Machine-learning estimates, not calculations

- wurtzite AlN, 1NN complex of S at a site normally held by N with one Na atom in place of a host Al atom: ML-HSE06 (remark: shallow levels aren't counted) thermodynamic charge transition level (+2/+1) from the valence band 0.22 eV
- HfZrO4 [Pc], complex of N in place of one O atom and a Hf vacancy, an ordered alloy: ML-estimated HSE06 (remark: shallow levels aren't counted) transition level above valence band (+1/0) 2.29 eV
- rutile SnO2, complex of calcium on the tin site and scandium replacing a tin atom: ML-estimated HSE06 (remark: shallow levels aren't counted) transition level for -1/-2 relative to the VBM 1.53 eV
- low quartz (SiO2), C at a site normally held by O next to the Sc_Si substitutional defect: ML-estimated HSE06 (remark: shallow levels aren't counted) 0/-1 ionization level above the VBM 4.32 eV
- diamond cubic Si [Fd-3m], Ni at an interstitial site adjacent to the Co interstitial: ML-HSE06 (remark: shallow levels aren't counted) +1/0 level, VBM-referenced 1.02 eV
- bulk 2H-MoS2, Lu on the Mo sublattice and P at a site normally held by Mo on neighbouring sites: ML-estimated HSE06 (remark: shallow levels aren't counted) -1/-2 level relative to the VBM 0.75 eV
- zinc-blende SiGe, B_Si-N_Si complex, an ordered alloy: ML-estimated HSE06 (remark: shallow levels aren't counted) ε(-1/-2) referenced to the valence band edge 1.02 eV
- c-In2O3, zinc substituting for indium next to a vacancy on the oxygen site: ML-estimated HSE06 (remark: shallow levels aren't counted) transition level above valence band (+2/+1) 0.22 eV
- HfSiO4 [I41/amd], nearest-neighbor pair of P substituting for Hf and N in place of one O atom: ML-predicted HSE06 (remark: shallow levels aren't counted) ε(+6/+5) − E_V 0.36 eV
- cubic BN, interstitial K adjacent to a vacancy on the B sublattice: ML-estimated HSE06 (remark: shallow levels aren't counted) ε(+1/0) above the valence band maximum 0.78 eV
- monoclinic HfO2 [P21/c], O at an interstitial site directly beside the Cu interstitial: estimated HSE06 (remark: shallow levels aren't counted) thermodynamic charge transition level (0/-1) from the valence band 2.96 eV
- InGaZnO4 [P2/m], Mn on the In sublattice with Hf at a site normally held by In as its nearest neighbour, an ordered alloy: surrogate HSE06 (remark: shallow levels aren't counted) ε(+2/+1) above the valence band maximum 0.59 eV